## ZnMnF$_{5}$ (P2$_{1}$/c)
ML-hybrid DFT (HSE06) results
electronic zero-frequency reflectivity R(0): 0.0464